Estimates from a network trained on simulations.

CoAl5B6O18 (space group P-3, No. 147); ML-r²SCAN; electronic permittivity 3.56